Na6PbBr8(311) slab (Fm-3m)
functional: ML-r2SCAN meta-GGA
surface energy: 0.24 J/m²